- Ti0.43Al0.26Ta0.18Si0.13O1.96 glass: an ML model of a learned potential volumetric mass density 4.31 g cm⁻³